Estimates for ideal, clean interfaces

estimated r2SCAN+rVV10 predicts that hexagonal Ru (10-11) on rhombohedral ZnPtF6 (01-12) (remark: this method failed a lab check: work of separation) has a work of separation of 1.2 J/m².